Properties predicted by machine learning

ML-r²SCAN+rVV10 run on amorphous Zn47Sn43Ag10 oxide (remark: a learned potential made the glass) finished: Young's modulus = 108 GPa
ML-DFT (r2SCAN) run on melt-quenched amorphous Fe–Y–Ta–P (19 at.% Fe, 10 at.% Y, 9 at.% Ta and 62 at.% P) (remark: a learned potential made the glass; the modulus is about 15% above a fully relaxed glass's) finished: Young's modulus = 119 GPa
ML-DFT (r2SCAN) run on a-Co–Zr–Fe–B (30 at.% Co, 28 at.% Zr, 13 at.% Fe and 29 at.% B) (remark: a learned potential made the glass; the modulus is about 15% above a fully relaxed glass's) finished: Young's modulus = 157 GPa
ML-r²SCAN+rVV10 run on melt-quenched amorphous TaGeOx (Ta:Ge = 83:17) (remark: a learned potential made the glass) finished: Young's modulus = 88 GPa
ML-r²SCAN+rVV10 run on amorphous Sn57Mg25Zn9Hf9 oxide (remark: a learned potential made the glass) finished: Young's modulus = 130 GPa
ML-DFT (r2SCAN) run on amorphous Ni71P22Nb7 (remark: a learned potential made the glass; the modulus is about 15% above a fully relaxed glass's) finished: Young's modulus = 128 GPa
ML-r²SCAN+rVV10 run on melt-quenched amorphous Ge–As–Se (16 at.% Ge, 63 at.% As and 21 at.% Se) (remark: a learned potential made the glass) finished: Young's modulus = 28.2 GPa
ML-r²SCAN+rVV10 run on melt-quenched amorphous NbZrOx (Nb:Zr = 68:32) (remark: a learned potential made the glass) finished: Young's modulus = 86 GPa